Q: What does ML-r²SCAN with HSE06 band edges give for a TaC contact to AlGaN2(10-10) (remark: this method failed a lab check)?
A: The Schottky barrier Φ_n is 1.46 eV.

Task: estimate the ML-r²SCAN with HSE06 band edges result for Hf3Ge2 on α-Ga2O3(0001) (remark: this method failed a lab check).
Answer: Schottky barrier Φ_n 0.06 eV

Q: What does ML-r²SCAN with HSE06 band edges give for Mo2N on diamond(111) (remark: this method failed a lab check)?
A: The Schottky barrier Φ_n is 4.35 eV.

Task: estimate the ML-r²SCAN with HSE06 band edges result for Ta2Si on ZnO(000-1) (remark: this method failed a lab check).
Answer: Schottky barrier Φ_n 0.12 eV

Task: estimate the ML-r²SCAN with HSE06 band edges result for a VP contact to ZnO(10-10) (remark: this method failed a lab check).
Answer: Schottky barrier Φ_n -0.05 eV

Task: estimate the ML-r²SCAN with HSE06 band edges result for LaOs2 on 3C-SiC(001) (remark: this method failed a lab check).
Answer: Schottky barrier Φ_n 0.43 eV

Task: estimate the ML-r²SCAN with HSE06 band edges result for an YIn contact to InP(110) (remark: this method failed a lab check).
Answer: Schottky barrier Φ_n 0.12 eV

Task: estimate the ML-r²SCAN with HSE06 band edges result for a Ca contact to AlGaN2(000-1) (remark: this method failed a lab check).
Answer: Schottky barrier Φ_n 2.03 eV